Y3Th6N8 (space group P-31m), (11-21) surface / ML-r2SCAN meta-GGA / work function Φ: 2.46 eV
CdCr₂SeS₃ (space group Imm2), Cr/Se site exchange, charge: 0 / ML-r2SCAN meta-GGA / close anti-site pair energy: 5.22 eV
Nb₇CrS₃O₈ (space group Immm) / ML-r2SCAN meta-GGA (remark: without LO-TO splitting) / highest Γ-point phonon frequency: 651 cm-1
CsInWO4FCl (space group P-1) / ML-HSE06 hybrid DFT / predicted electronic band gap: 5.44 eV
SrNiPd (space group Pnma) / ML-r2SCAN meta-GGA / shear modulus μ: 27.5 GPa
WB2S4 (space group P63/mmc), S vacancy, in the growth that favours it most / ML-r2SCAN+rVV10 with HSE06 band edges (remark: further charges may be stable) / formation energy (E_F = E_g/2): 2.71 eV
Ge/HgₓMg₁₋ₓS (x = 0.375) heterojunction, pseudomorphic on GaAs(001) / ML-HSE06 + SOC (remark: this method failed a lab check) / E_c(Hg₀.₃₇₅Mg₀.₆₂₅S) - E_c(Ge): -0.36 eV
Y₂PdS₄ (space group Cm) / ML-r2SCAN+rVV10 / formation energy per atom: -1.79 eV atom⁻¹